Machine-learning estimates, not calculations

Q: What does ML-HSE06 give for Cd on Ti's site next to interstitial Cl in tetragonal SrTiO3 (I4/mcm) (remark: shallow levels aren't counted)?
A: The transition level for -1/-2 relative to the VBM is 1.75 eV.